- film of AuBr(001) (P4_2/ncm) on BaSb2O6(10-12) (P-31m): ML-r²SCAN+rVV10 (remark: this method failed a lab check) work of interfacial separation 0.26 J m-2
- CsO4PtRb2 (Immm): ML-r²SCAN predicted bandgap 0.98 eV
- InGaAs (56.25% In)/InAlP (81.25% In) interface on InP(001): ML-HSE06+SOC (remark: this method failed a lab check) VBM of the first layer relative to the second layer 0.49 eV
- LaMg4Ni3Pd6 (P-3m1): ML-r²SCAN unscreened plasma frequency 3.36 eV
- ScSn7N8 (Fm-3m), (100) surface: an ML model of the study of adsorption in HSE06+D4 (starting from r²SCAN's structures) adsorption energy E_ads of OH calculated using HSE06 with the D4 dispersion correction 0.03 eV
- Fr4PbCl6 (I-43m): ML-r²SCAN and r²SCAN+rVV10 high-frequency relative permittivity 2.79
- a-Co94Y6: ML-r²SCAN (remark: a learned potential made the glass) formation energy per atom 0.06 eV/atom
- Ba13Ca13La3Ta3 (P-62c): ML-r²SCAN formation energy from the elements 0.10 eV/atom